Properties predicted by machine learning for known or invented materials (not simulated directly):

Calculations on TcRu (P-6m2, no. 187) with ML-r2SCAN yield an atomisation energy per atom of 6.4 eV/atom.

Calculations on TaMn5Pd11Au2 (I4/mmm, no. 139) with ML-r2SCAN yield a transverse speed of sound of 2.4 km s⁻¹.

Calculations on Rb2NiO2 (Immm, no. 71) with ML-r2SCAN+U yield a bandgap pressure coefficient αP of 10 meV/GPa.

With ML-r2SCAN+U shifted to the HSE06 gap, we obtain for CsMnF3 (Imma, no. 74) a threshold energy for direct absorption of 10 per micrometer of 7.7 eV.

With ML-r2SCAN+rVV10, we obtain for Fm-3m ScS(100) on F-43m GaN(110) a dipole potential step across the interface of -1.4 eV.

With ML-r2SCAN+rVV10 with HSE06 band edges, we obtain for AlInP2(112) [P-4m2] [zincblende (110)]/LaYO3(100) [Pnma], fit 2 a ΔEc (AlInP2 relative to LaYO3) of -1.8 eV.

With ML-HSE06, we obtain for RbHoZnSe3 (Cmcm, no. 63) an electronic part of the polarisability (αel) of 22 Å³ per formula unit.

With ML-r2SCAN, we obtain for the Sc2Ti2S7(100) surface (Cmc21, no. 36) an isotropic surface stress f (tensile positive) of 0.3 N/m.